1. IrGeO (space group P2_1/c, #14): ML-HSEsol (remark: without LO-TO splitting) highest phonon wavenumber at q = 0 (without LO–TO splitting) 648 1/cm
2. MoZnCa2O6 (space group C2, #5): ML-DFT-HSE06 estimated band-gap energy 3.63 eV
3. BeBa2As2 (11-1) surface (space group P2_1/c, #14), from the bulk band edges: ML-DFT-HSE06 ionization potential 3.26 eV
4. amorphous Co29Fe20Nb31Ni20: ML-DFT-r2SCAN (remark: a learned potential made the glass; the modulus is about 15% above a fully relaxed glass's) elastic modulus (E) 143 GPa